Estimates, from a fitted model

Columns: ML-estimated fundamental band gap [electron volts]; ML-estimated highest phonon frequency [cm⁻¹]
Tl19S3I13: 2.0 183
Rb2Tl2S5: 2.0 378
K3In(AsS4)2: 2.3 448
K3Nb9(TeO8)4: 3.4 942
Ba2GdIn0.99Ti0.01Se5: 2.2 239
FeO7PrSn2: 2.3 737
MoS1.87Se0.13: 1.8 467
Te0.8S0.2: 0.67 248
BaScGe4N5O3: 3.8 939
Br5Pd2Rb: 1.7 259
PtAu2O3I2: 1.0 632
K2Ag2.7Cu0.3Sb3S7: 1.9 350
monoclinic CsCdAsO3 (P21/c): 3.4 741
PbMn2P2O11: 2.0 1106
SrAu(BrO3)5: 2.7 906
NaScP2Te6: 1.0 436